Machine-learning estimates, not calculations

According to estimated HSE, Be on Si's site next to interstitial N in 4H-SiC (P63mc) (remark: shallow levels aren't counted) has an acceptor level (0/-) above Ev of 1.41 eV.